Estimated by a model fitted to DFT

Within ML-estimated r2SCAN+rVV10, a body-centered tetragonal In(001)/tetragonal TiAl(001) junction is found to have a work of separation per unit area of 2.97 J m⁻².

a hexagonal Pd2Si(10-10)/hexagonal Tb(0001) junction was studied in ML-estimated r2SCAN+rVV10, where its work of separation per unit area equals 3.76 J m⁻².

a TaN(10-11) [P-62m]/rhombohedral Ti2O3(01-12) junction was studied in ML-estimated r2SCAN+rVV10, where its work of separation per unit area equals 2.2 J m⁻².

Within ML-estimated r2SCAN+rVV10, a rhombohedral Ni3S2(01-12)/orthorhombic ScAlO3(100) junction (remark: this method failed a lab check: work of separation) is found to have a work of separation per unit area of 0.96 J m⁻².

Within ML-estimated r2SCAN+rVV10, a cubic LaRu2(100)/cubic CoGa(110) junction is found to have a work of separation per unit area of 3.15 J m⁻².

a tetragonal Pd4S(001)/tetragonal Si3Ge(110) [diamond structure (100)] junction was studied in ML-estimated r2SCAN+rVV10 (remark: this method failed a lab check: work of separation), where its work of separation per unit area equals 3.96 J m⁻².

a rock-salt InTe(111)/hexagonal Mg(0001) junction was studied in ML-estimated r2SCAN+rVV10, where its work of separation per unit area equals 0.93 J m⁻².

Within ML-estimated r2SCAN+rVV10, a tetragonal Hf3Ge2(100)/bcc Mo(100) junction is found to have a work of separation per unit area of 4.55 J m⁻².